Provenance: each value below was estimated by a machine-learned model emulating the named method, and none was calculated or measured. Some random noise has been added.

In this work, the segregation energy for an extra Na atom between lattice sites at the boundary between Si(111) and a film of WGe2 (remark: an idealized interface) at the surrogate r2SCAN level is -0.3 eV.
The interface segregation energy (referenced to the dopant inside the semiconductor, negative if the best interface site attracts it) for the Sb_Si substitutional defect at the interface of ScSi on Si(111) (remark: an idealized interface), according to surrogate r2SCAN, is about -1.0 eV.
For a single F interstitial where amorphous ScTaO4 meets SiGe(001) (remark: an idealized interface; a learned potential made the glass), the surrogate r2SCAN segregation energy per dopant atom is -1.68 eV.
The short answer is that the surrogate r2SCAN segregation energy (dopant energy at the best interface site minus that inside the semiconductor) for the Sb_Si substitutional defect sitting between the HfOs (relaxed from COD 1523505) film and the Si(110) surface (remark: an idealized interface) is about -0.2 eV.
Note on one Mg atom in place of a host Ge atom where CaGe (CrB type) meets Ge(110) (remark: an idealized interface): segregation energy (best interface site versus semiconductor bulk, negative values favour pile-up) with surrogate r2SCAN is -1.1 eV.
Applied to an extra Hf atom between lattice sites at an interface site in the amorphous Zn0.7Zr0.3O1.3/Si(001) stack (remark: an idealized interface; a learned potential made the glass), surrogate r2SCAN gives the segregation energy (minimum dopant energy over interface sites minus its energy within the semiconductor) as -2.3 eV.
Method: surrogate r2SCAN; property: energy of segregation (dopant at the optimal interface site minus dopant in the semiconductor); structure: a single Zn atom replacing Si in the interfacial region of Rh/Si(111) (remark: an idealized interface); value: about -1.99 eV.
The surrogate r2SCAN prediction for the segregation energy (best interface site versus semiconductor bulk, negative values favour pile-up) of S at a site normally held by Si at the interface of SrSi (relaxed from COD 1538529) on Si(110) (remark: an idealized interface) is -2.31 eV.
The predicted bulk-to-interface segregation energy for interstitial Ni at the interface of SiGe(001) with an overlayer of Rh (fcc) (remark: an idealized interface), using surrogate r2SCAN, is -1.2 eV.
In this work, the segregation energy (minimum dopant energy over interface sites minus its energy within the semiconductor) for a single Ta interstitial at the boundary between Ge(111) and a film of Gd3Si5 (remark: an idealized interface) at the surrogate r2SCAN level is -3.5 eV.
The surrogate r2SCAN number for the segregation energy (best interface site versus semiconductor bulk, negative values favour pile-up) of substitutional Al on the Si site at the junction of Mn5Ge3 and SiGe(110) (remark: an idealized interface) is -0.65 eV.
System: a single C atom replacing Si at the interface that Si(001) forms with amorphous Hf0.5Zr0.5O1.45N0.36 (remark: an idealized interface; a learned potential made the glass); functional: surrogate r2SCAN; dopant segregation energy (positive if the dopant prefers the semiconductor interior to every interface site): about -1.15 eV.
With exchange and correlation described by surrogate r2SCAN, the bulk-to-interface transfer energy (dopant energy at the best interface site minus that in the semiconductor) for C substituting for Si placed at the TaAl3-on-Si(001) interface (remark: an idealized interface) is about -0.1 eV.
Density functional theory with surrogate r2SCAN puts the segregation energy (negative when the best interface site is more stable than a site inside the semiconductor) for vanadium at an interstitial site located at the Si(111)/Au boundary (remark: an idealized interface) at -1.43 eV.
System: the Pb (fcc)/Si(001) heterointerface hosting an interstitial vanadium atom (remark: an idealized interface); functional: surrogate r2SCAN; segregation energy (energy change on moving the dopant from inside the semiconductor to its most stable interface site): about -0.15 eV.
Based on surrogate r2SCAN, the energy of segregation (dopant at the optimal interface site minus dopant in the semiconductor) for the Au_i defect at the amorphous SiO2/Si(001) interface (remark: an idealized interface; a learned potential made the glass) is estimated at -0.45 eV.
